Properties predicted by machine learning for real and hypothetical materials.

ML-r2SCAN+rVV10 with HSE06 band edges gives Na2S5(011) [Pnma] with a BaTiO3(100) [Amm2] overlayer a valence band offset of BaTiO3 with respect to Na2S5 of -1.92 eV.

ML-r2SCAN+rVV10 with HSE06 band edges gives Ba2PdF6(100) [Cmce] with a BaF2(110) [Fm-3m] overlayer a valence band offset of BaF2 with respect to Ba2PdF6 of -2.12 eV.